Learned estimates of DFT results for real and hypothetical materials

hexagonal Mn2CoN (#194) by ML-r2SCAN -> reflectivity (650 nm) 56.0 %